Rough figures, taken from calculations and perturbed at random

approximate HSE06 hybrid DFT gives a complex of a Sc atom occupying a Si lattice site and a B atom occupying a Si lattice site in 4H-SiC (P63mc) an Eb (positive = bound) for B_Si⁰ + Sc_Si⁰ ⇌ (B_Si–Sc_Si)⁰ of 1.17 eV.
approximate HSE06 hybrid DFT predicts that a complex of Cu in an interstitial position and a C atom occupying a Si lattice site in alpha-quartz SiO2 (P3221) (remark: C_Si–Cu_i can rearrange into a lower defect) has an Eb (positive = bound) for C_Si⁰ + Cu_i⁺¹ ⇌ (C_Si–Cu_i)⁺¹ of 0.65 eV.
approximate HSE06 hybrid DFT predicts that a complex of a Ta atom occupying a Hf lattice site and a Sr atom occupying a Hf lattice site in polar orthorhombic HfO2 (Pca21) (remark: some electrons of Sr_Hf–Ta_Hf(-4) may be the host's own) has an Eb (positive = bound) for Sr_Hf⁻² + Ta_Hf⁻² ⇌ (Sr_Hf–Ta_Hf)⁻⁴ of 0.02 eV.
approximate HSE06 hybrid DFT gives Sc on Ga's site next to a vacancy of N in wurtzite GaN (P63mc) an Eb (positive = bound) for Sc_Ga⁰ + V_N⁺¹ ⇌ (Sc_Ga–V_N)⁺¹ of 0.22 eV.
approximate HSE06 hybrid DFT predicts that a complex of interstitial Ga and a Mg atom occupying a Ga lattice site in beta-Ga2O3 has an Eb (positive = bound) for neutral defects of 3.65 eV.
approximate HSE06 hybrid DFT gives a complex of an Y atom occupying an Al lattice site and a Hf atom occupying an Al lattice site in corundum (Al2O3) an Eb (positive = bound) for neutral defects of 0.18 eV.
approximate HSE06 hybrid DFT predicts that Al on Zr's site next to F on O's site in monoclinic ZrO2 (P21/c) has an Eb (positive = bound) for Al_Zr⁻¹ + F_O⁺¹ ⇌ (Al_Zr–F_O)⁰ of 0.71 eV.
approximate HSE06 hybrid DFT predicts that a complex of an Al atom occupying a Ga lattice site and an Al atom occupying a Ga lattice site in InGaZnO4 (P2/m) (modeled as an ordered alloy) has an Eb (positive = bound) for Al_Ga⁰ + Al_Ga⁰ ⇌ (Al_Ga–Al_Ga)⁰ of 0.1 eV.